Crystal	Method	Remark	Elastic modulus [GPa]
amorphous Si77Mg14B9 oxynitride with 22% N	ML-r2SCAN+rVV10	a learned potential made the glass	97
amorphous 33.3Ta₂O₅-48.5TiO₂-18.2Al₂O₃ (mol%)	ML-r2SCAN+rVV10	a learned potential made the glass	106
amorphous H52Bi26Hf22 oxide	ML-r2SCAN+rVV10	a learned potential made the glass	62
amorphous Zn66Zr25Ga9 oxide	ML-r2SCAN+rVV10	a learned potential made the glass	102
Fe₈₁Nb₃B₁₆ glass	ML-DFT (r2SCAN)	a learned potential made the glass; the modulus is about 15% above a fully relaxed glass's	164
amorphous Si₀.₈₈B₀.₁₂O₁.₇₉₈N₀.₀₉₅	ML-r2SCAN+rVV10	a learned potential made the glass	67
amorphous W₃₀Ge₅₁Se₁₉	ML-r2SCAN+rVV10	a learned potential made the glass	84
amorphous Au86Sr14 oxide	ML-r2SCAN+rVV10	a learned potential made the glass	55
amorphous 35.8Bi₂O₃-30.8Al₂O₃-33.3ZrO₂ (mol%)	ML-r2SCAN+rVV10	a learned potential made the glass	81
amorphous Sn₁₃Ge₉Te₁₀Se₆₈	ML-r2SCAN+rVV10	a learned potential made the glass	16
amorphous 68.1In₂O₃·22.4HfO₂·4.3Ga₂O₃·5.2SiO₂	ML-r2SCAN+rVV10	a learned potential made the glass	111
amorphous 64.6ZrO₂-29.6SiO₂-5.8Y₂O₃ (mol%)	ML-r2SCAN+rVV10	a learned potential made the glass	113
amorphous Si69Fe31 oxynitride with 23% N	ML-r2SCAN+rVV10	a learned potential made the glass	98
amorphous Si₀.₈₉Ca₀.₁₁O₀.₅₁₅N₀.₉₁₆	ML-r2SCAN+rVV10	a learned potential made the glass	169
amorphous Si₀.₇₈Ca₀.₂₂O₀.₈₃₅N₀.₆₃	ML-r2SCAN+rVV10	a learned potential made the glass	120
amorphous Sn43Al24In22Ga11 oxide	ML-r2SCAN+rVV10	a learned potential made the glass	130
amorphous 81BaO-16.1Nb₂O₅-3Bi₂O₃ (mol%)	ML-r2SCAN+rVV10	a learned potential made the glass	42
amorphous 73.1SiO₂-15.2ZrO₂-10.2TiO₂-1.5B₂O₃ (mol%)	ML-r2SCAN+rVV10	a learned potential made the glass	64
melt-quenched amorphous Hf0.69La0.22Si0.09O0.91N0.66	ML-r2SCAN+rVV10	a learned potential made the glass	130
amorphous Ga₃₉As₄S₅₇	ML-r2SCAN+rVV10	a learned potential made the glass	43
amorphous In56Al19Mo17Ge8 oxide	ML-r2SCAN+rVV10	a learned potential made the glass	98
amorphous Zn71As20Sn9 oxide	ML-r2SCAN+rVV10	a learned potential made the glass	89
amorphous Hf78Ta17Ti5 oxide	ML-r2SCAN+rVV10	a learned potential made the glass	140
amorphous Zn48Ga38As14 oxide	ML-r2SCAN+rVV10	a learned potential made the glass	90
amorphous Zr58Mo42 oxide	ML-r2SCAN+rVV10	a learned potential made the glass	85
amorphous La88Al12 oxynitride with 80% N	ML-r2SCAN+rVV10	a learned potential made the glass	66
amorphous Hf63Ta26Zr11 oxide	ML-r2SCAN+rVV10	a learned potential made the glass	135
Mn₇₉Al₇Si₃B₁₁ glass	ML-DFT (r2SCAN)	a learned potential made the glass; the modulus is about 15% above a fully relaxed glass's	115
amorphous Ge₆Si₄₈Sb₅Te₄₁	ML-r2SCAN+rVV10	a learned potential made the glass	35
amorphous As₁₆Te₄₅Se₁₉S₂₀	ML-r2SCAN+rVV10	a learned potential made the glass	17
amorphous As₈Te₂₀Se₇₂	ML-r2SCAN+rVV10	a learned potential made the glass	14
amorphous 48GeO₂-33ZnO-19WO₃ (mol%)	ML-r2SCAN+rVV10	a learned potential made the glass	56